| crystal | space group | system | method | remark | ionisation energy [eV] |
|---|---|---|---|---|---|
| wurtzite-kesterite Cu2ZnGeS4 | - | (010) surface plane, from the bulk band edges | ML-r2SCAN | - | 5.29 |
| KAuS4 (potassium gold sulfide) | P2/c, #13 | (010) surface plane, from the bulk band edges | ML-HSE06 | - | 5.24 |
| AgGa5O8 | P-42m | (001) surface, from the bulk band edges | ML-r2SCAN+rVV10 | - | 5.54 |
| LiSmSe2 | I41/amd | (118) surface, from the bulk band edges | ML-HSE06 | 4f levels left out | 5.51 |
| KTbS2 (potassium terbium sulfide) | R-3m, #166 | (10-14) surface plane, from the bulk band edges | ML-HSE06 | 4f levels left out | 5.43 |
| LiBa4MnW2O12 | P3m1, #156 | (10-11) surface plane, from the bulk band edges | ML-HSE06 | - | 4.42 |
| HgCdS2 (mercury cadmium sulfide) | Cm, #8 | (010) surface plane, from the bulk band edges | ML-HSE06 | - | 6.38 |
| Ca3Co3Mo2F25 (calcium cobalt molybdenum fluoride) | P21/c, #14 | (10-4) surface plane, from the bulk band edges | ML-r2SCAN+U | - | 8.12 |
| CaPuN2 (calcium plutonium nitride) | R-3m, #166 | (11-20) surface plane, from the bulk band edges | ML-r2SCAN | - | 2.79 |
| Rb2Pb(CO3)2 | R-3m, #166 | (0001) surface plane, from the bulk band edges | ML-HSE06 | - | 4.64 |
| Cs2Pt3O4 | Fmmm | (001) surface, from the bulk band edges | ML-HSE06 | - | 2.45 |
| Li12UN6 | R-3 | (01-12) surface, from the bulk band edges | ML-HSE06 | - | 3.41 |
| MnSeF2 | P21/c, #14 | (100) surface plane, from the bulk band edges | ML-r2SCAN | - | 5.54 |
| C13H14N2O6S | P-1 | (-111) surface, from the bulk band edges | ML-r2SCAN | - | 5.96 |
| Zn(H2PO3)2·H2O | P-1 | (010) surface, from the bulk band edges | ML-HSE06 | - | 8.63 |
| KZnSbS3 | C2/c | (11-3) surface, from the bulk band edges | ML-r2SCAN+rVV10 | - | 5.31 |
| BaIn4Ta2O12 | I4/m | (100) surface, from the bulk band edges | ML-HSE06 | - | 7.58 |
| OS | Fddd, #70 | (001) surface plane, from the bulk band edges | ML-r2SCAN+rVV10 | - | 6.20 |
| YCuO2 (yttrium copper oxide) | C2/m, #12 | (51-1) surface plane, from the bulk band edges | ML-r2SCAN | - | 4.63 |
| Sc2Pu2O7 (scandium plutonium oxide) | C2/m, #12 | (010) surface plane, from the bulk band edges | ML-HSE06 | - | 5.72 |
| BaSO4 | Cmce, #64 | (110) surface plane, from the bulk band edges | ML-r2SCAN | - | 6.74 |
| spinel CdSc2Se4 | - | (111) surface plane, from the bulk band edges | ML-r2SCAN+rVV10 | - | 5.01 |
| MgAlF5 (magnesium aluminum fluoride) | Pnnm, #58 | (310) surface plane, from the bulk band edges | ML-r2SCAN | - | 10.59 |
| V2OCl4 | C2/m | (31-1) surface, from the bulk band edges | ML-HSE06 | - | 7.40 |